Within ML-r2SCAN meta-GGA, La2CuAu3 (space group Imm2, No. 44) is found to have an unscreened plasma frequency of 4.05 eV.

cubic TaN(100) covered by InPS4(100), coincidence cell 2 was studied in ML-r²SCAN+rVV10 (remark: this method failed a lab check), where its work of separation (WoS) equals 1.27 J/m^2.

Within an ML model of a dielectric-dependent hybrid + SOC, the Ba0.5Pb0.5Zr0.5Hf0.5O3/AgTaO3 heterojunction, pseudomorphic on KTa0.25Nb0.75O3(001) (remark: this method failed a lab check) is found to have a valence band lineup (Ba0.5Pb0.5Zr0.5Hf0.5O3 measured from AgTaO3) of 0.04 eV.

Within ML-r²SCAN+rVV10, C6H6ClN (space group Pnma) is found to have a me* of 3.9 mₑ.

In on ZnTe(001) was studied in ML-r2SCAN meta-GGA, where its interface energy per unit area equals 0.06 J/m^2.

Within ML-r2SCAN meta-GGA, AuGaSe (space group P21/c, No. 14) (T/K = 300) is found to have a lattice thermal conductivity without isotope scattering of 7.0 W m-1 K-1.

Within ML-r2SCAN meta-GGA, NbAu2 on AlSb(001) is found to have an interface energy per unit area of 0.79 J/m^2.

Within ML-r2SCAN meta-GGA, amorphous SiSrLaOxNy (Si:Sr:La = 46:34:20, O:N = 70:30) (remark: a learned potential made the glass) is found to have a predicted gap with tail states of 2.93 eV.

NiAl(111) on SrN2O6(100) was studied in ML-r²SCAN+rVV10 with HSE06 band edges (remark: this method failed a lab check), where its electron injection barrier equals 1.01 eV.

amorphous Nb46Fe19Si19Te16 oxide was studied in ML-r²SCAN+rVV10 (remark: a learned potential made the glass), where its Young's modulus E equals 64 GPa.

Within ML-r2SCAN meta-GGA, Sc6Mn2CoBiAs2S7 (space group P4mm, No. 99) is found to have a predicted VBM–CBM gap of 0.00 eV.

Fm-3m CaF2(111) on R-3 ZnTiO3(10-14) was studied in ML-r²SCAN+rVV10 with HSE06 band edges, where its valence band lineup (CaF2 measured from ZnTiO3) equals -2.16 eV.

amorphous Te0.58Pb0.42O1.58 was studied in ML-r²SCAN+rVV10 (remark: a learned potential made the glass), where its Young's modulus E equals 31.2 GPa.

Within ML-r²SCAN+rVV10 with HSE06 band edges, Ta3N5(001) covered by RbSmO2(10-14), coincidence cell 2 (remark: 4f levels left out) is found to have a valence band lineup (RbSmO2 measured from Ta3N5) of -1.79 eV.

Within ML-r²SCAN with hybrid band edges, a-Nb0.8Ca0.2O1.6N0.4/GaN (remark: a learned potential made the glass; this method failed a lab check) is found to have a conduction-edge offset (Nb0.8Ca0.2O1.6N0.4 relative to GaN) of 0.59 eV.

Tl2TeSe2 (space group Cmc21) was studied in ML-r²SCAN+rVV10, where its K0 equals 23.2 GPa.

Within ML-r²SCAN+rVV10, α-W(100) covered by LaCuO2(01-12) (remark: this method failed a lab check) is found to have a work of separation (WoS) of 2.62 J/m^2.

The (021) surface of HfZr3Co7Ru (space group Cmmm) was studied in ML-RPBE, where its RPBE-calculated hydrogen adsorption energy ΔE_H* equals -0.78 eV.

Within ML-HSE06 hybrid DFT, the (010) surface of Li3Al4Au3S12 (space group P-1) (from the bulk band edges) is found to have a VBM depth below vacuum of 6.59 eV.

Within ML-r²SCAN+rVV10, the interface between Ta(110) and scheelite-type CaWO4(001) (remark: this method failed a lab check) is found to have an interfacial cleavage energy of 1.93 J/m^2.

Within ML-HSE06 hybrid DFT, H6C5N6 (space group P-42c) is found to have an ε∞ of 2.59.

Within ML-HSEsol, PbPd16Be7SnSi7Te32 (space group P-42m, No. 111) is found to have a predicted VBM–CBM gap of 0.08 eV.

Within ML-r²SCAN, quasi-harmonic to first order, K2CaSmMnAs3O12 (space group P-1, No. 2) is found to have a mean linear thermal expansion coefficient at room temperature from r2SCAN of 12.8 10⁻⁶/K.

Mg6AgZn2 (space group P-3m1, No. 164) was studied in ML-r2SCAN meta-GGA, where its modulus of rigidity equals 23.8 GPa.